Learned estimates of DFT results for materials that may not exist (not first-principles results).

Q: What does ML-r2SCAN give for La2VCu3Pd2Pt2 (Pm)?
A: The plasma frequency ω_p is 2.37 eV.

Q: What does ML-r2SCAN give for BaCr2Bi2 (I4/mmm)?
A: The plasma frequency ω_p is 2.49 eV.

Task: estimate the ML-r2SCAN result for SrPd3Ag2 (P6/mmm).
Answer: plasma frequency ω_p 4.22 eV

Task: estimate the ML-r2SCAN result for UNiSb2 (P2_1/m).
Answer: plasma frequency ω_p 2.44 eV

Q: What does ML-r2SCAN give for CaLa3Pd8 (R3m)?
A: The plasma frequency ω_p is 2.72 eV.

Task: estimate the ML-r2SCAN result for As3VW (C2/m).
Answer: plasma frequency ω_p 2.25 eV

Q: What does ML-r2SCAN give for GdGaGe (P3m1)?
A: The r2SCAN plasma frequency is 2.06 eV.

Task: estimate the ML-r2SCAN result for Ba3RhAl (Fmmm).
Answer: plasma frequency ω_p 2.25 eV

Q: What does ML-r2SCAN give for Ti16PtSi31 (C2)?
A: The plasma frequency ω_p is 2.65 eV.

Q: What does ML-r2SCAN give for PtBe2B2 (Pmmn)?
A: The plasma frequency ω_p is 3.83 eV.

Task: estimate the ML-r2SCAN result for Ga6Si4B4Pd9Pt9 (P-62c).
Answer: plasma frequency ω_p 3.20 eV

Task: estimate the ML-r2SCAN result for La6Sn2PN (R3).
Answer: plasma frequency ω_p 1.58 eV

Q: What does ML-r2SCAN, from the Fermi surface give for NbZr2B6 (Immm)?
A: The average plasma frequency ω_p is 6.03 eV.

Q: What does ML-r2SCAN give for La2Sc3Sn4 (P21/c)?
A: The plasma frequency ω_p is 1.48 eV.

Q: What does ML-r2SCAN give for Y6Ta5Al5C6 (P3m1)?
A: The plasma frequency ω_p is 2.68 eV.

Task: estimate the ML-r2SCAN result for Mn4Pd5Au (C2/m).
Answer: plasma frequency ω_p 3.28 eV